# Values estimated by a neural network for possibly hypothetical materials (not simulated directly)

1. Ga2AsP covered by Be0.5Hf0.5O0.91N0.39: ML-r²SCAN with hybrid band edges (remark: a learned potential made the glass; this method failed a lab check) conduction band offset (Be0.5Hf0.5O0.91N0.39 relative to Ga2AsP) 1.4 eV